Machine-learning estimates, not calculations

When Si on Sn's site next to Y on Sn's site in rutile SnO2 in P42/mnm is calculated with ML-estimated HSE06, the binding energy, neutral complex from neutral partners is 0.86 eV.

When the 1NN complex of W on the Hf sublattice with the V_O defect in o-HfO2 in Pca21 is calculated with ML-HSE06, the binding energy (positive if they attract) (W_Hf(-4) + v_O(-2) → W_Hf–v_O(-6)) is 1.07 eV.

When Mn on the Al site paired with Y on the Al site in α-Al2O3 is calculated with estimated HSE06, the pair binding energy for a Fermi level at mid-gap is 0.12 eV.

When N-vacancy-assisted migration of N-site vanadium in titanium nitride (TiN) is calculated with ML-r2SCAN meta-GGA, the migration barrier is 4.1 eV.